Machine-learning estimates, not calculations

## trigonal IrGe4(10-11) with a monoclinic HfTe3(001) overlayer
ML-predicted r2SCAN+rVV10 results
work of separation W_sep: 0.51 J m-2

## tetragonal YSi2(103) with a CsCl-type ThTe(110) overlayer
ML-predicted r2SCAN+rVV10 results
work of separation W_sep: 1.46 J m-2

## cubic HfB12(100) with a hexagonal Ti(0001) overlayer
ML-predicted r2SCAN+rVV10 results
work of separation W_sep: 6.05 J m-2

## vacancy-ordered double perovskite Cs2ZrCl6(100) with a scheelite CaWO4(001) overlayer
ML-predicted r2SCAN+rVV10 results
work of separation W_sep: 0.23 J m-2

## trigonal AlPO4(10-10) with a monoclinic Nb2O5(100) overlayer
ML-predicted r2SCAN+rVV10 results
work of separation W_sep: 1.22 J m-2

## rhombohedral CuGaO2(01-12) with a cubic BaZrO3(100) overlayer
ML-predicted r2SCAN+rVV10 results
work of separation W_sep: 1.57 J m-2

## rock-salt KF(100) with a CsCl-type TmTl(111) overlayer
ML-predicted r2SCAN+rVV10 results
remark: this method failed a lab check: work of separation
work of separation W_sep: 0.58 J m-2

## Pm-3n V3Sb(100) on P42/mnm SnO2(100)
ML-predicted r2SCAN+rVV10 results
remark: this method failed a lab check: work of separation
work of separation W_sep: 3.88 J m-2

## Pm-3m Ti3AlC(100) on P42/mnm ZnF2(100)
ML-predicted r2SCAN+rVV10 results
remark: this method failed a lab check: work of separation
work of separation W_sep: 1.74 J m-2

## hexagonal Tc(10-10) with an α-V3S(100) overlayer
ML-predicted r2SCAN+rVV10 results
work of separation W_sep: 4.39 J m-2

## monoclinic Nb6C5(021) with a fcc Pt(100) overlayer
ML-predicted r2SCAN+rVV10 results
work of separation W_sep: 4.13 J m-2

## tetragonal Sn(110) with a NaCl-type NdSb(100) overlayer
ML-predicted r2SCAN+rVV10 results
work of separation W_sep: 0.97 J m-2

## P4/mbm RbAlF4(001) on Fd-3m Lu2Ti2O7(100)
ML-predicted r2SCAN+rVV10 results
work of separation W_sep: 0.22 J m-2

## zinc-blende BeTe(110) with a cubic Si(100) overlayer
ML-predicted r2SCAN+rVV10 results
work of separation W_sep: 1.04 J m-2

## P-3m1 BaMg2As2(0001) on Pm-3m CsPbCl3(100)
ML-predicted r2SCAN+rVV10 results
work of separation W_sep: 0.74 J m-2

## monoclinic LaTaO4(001) with an orthorhombic LaGaO3(100) overlayer
ML-predicted r2SCAN+rVV10 results
work of separation W_sep: 1.74 J m-2

## cubic CuI(100) with a β-BaCu4S3(021) overlayer
ML-predicted r2SCAN+rVV10 results
work of separation W_sep: 0.53 J m-2

## hexagonal K3Bi(0001) with a tetragonal HfO2(101) overlayer
ML-predicted r2SCAN+rVV10 results
work of separation W_sep: 0.66 J m-2

## cubic Pd3Sn(111) with a B2 TiRe(100) overlayer
ML-predicted r2SCAN+rVV10 results
work of separation W_sep: 3.85 J m-2

## cubic InAs(111)A with a cubic Na2Se(111) overlayer
ML-predicted r2SCAN+rVV10 results
work of separation W_sep: 0.53 J m-2

## cementite-type Cr3C(001) with a CsCl-type YbIn(100) overlayer
ML-predicted r2SCAN+rVV10 results
work of separation W_sep: 3.39 J m-2

## Fe(110)/MoN-terminated MoN(11−20) (δ-MoN type) stack
ML-predicted r2SCAN+rVV10 results
remark: this method has passed no lab check, and failed one on pairs that react
work of separation W_sep: 3.8 J m-2

## rhombohedral ScBO3(10-14) with an orthorhombic InSbS3(001) overlayer
ML-predicted r2SCAN+rVV10 results
work of separation W_sep: 0.43 J m-2

## P63/mmc Ti3SiC2(0001) on F-43m AlAs(110)
ML-predicted r2SCAN+rVV10 results
remark: this method failed a lab check: work of separation
work of separation W_sep: 2.84 J m-2

## Pm-3m TiTc(110) on Fm-3m Cu(100)
ML-predicted r2SCAN+rVV10 results
work of separation W_sep: 4.06 J m-2

## Ti(0001)/Ni2Si(210) (Co2Si type) stack
ML-predicted r2SCAN+rVV10 results
remark: this method has passed no lab check, and failed one on pairs that react
work of separation W_sep: 4.65 J m-2

## cubic CdF2(110) with an α-W(100) overlayer
ML-predicted r2SCAN+rVV10 results
remark: this method failed a lab check: work of separation
work of separation W_sep: 2.36 J m-2

## P63/mmc Ti2GaC(0001) on P212121 BaSiO3(001)
ML-predicted r2SCAN+rVV10 results
remark: this method failed a lab check: work of separation
work of separation W_sep: 1.09 J m-2

## orthorhombic SrSn(010) with a tetragonal MnPd(110) overlayer
ML-predicted r2SCAN+rVV10 results
work of separation W_sep: 1.54 J m-2

## Al(001)/BN(110) (zinc blende structure) stack
ML-predicted r2SCAN+rVV10 results
remark: this method failed its lab check
work of separation W_sep: 1.18 J m-2

## cubic Ir(110) with a hexagonal Ti2AlC(0001) overlayer
ML-predicted r2SCAN+rVV10 results
work of separation W_sep: 6.4 J m-2

## Im-3m Fe(110) on F-43m InP(111)B
ML-predicted r2SCAN+rVV10 results
remark: this method failed a lab check: work of separation
work of separation W_sep: 2.85 J m-2